Surrogate-model predictions

Task: estimate the estimated r²SCAN+rVV10 result for tetragonal Ta2Ni (110) on a thortveitite-type In2Si2O7 (010) substrate (remark: this method failed a lab check: work of separation).
Answer: ideal work of separation 3.71 J m⁻²

Q: What does estimated r²SCAN+rVV10 give for zinc-blende ZnTe (100) on a hexagonal GaS (0001) substrate?
A: The ideal work of separation is 0.23 J m⁻².